Machine-learning estimates, not calculations

compound & functional & remark & work of interfacial separation [J m-2] \\
\hline
Fm-3m YB12(110) on Fm-3m NaBr(110) & ML-estimated r2SCAN+rVV10 & this method failed a lab check: work of separation & 0.6 \\